{"compound": "Sr6Fe9Se2S4O9", "space_group": "Cc", "method": "ML-r2SCAN", "mean electron mass [electron masses]": 12.1}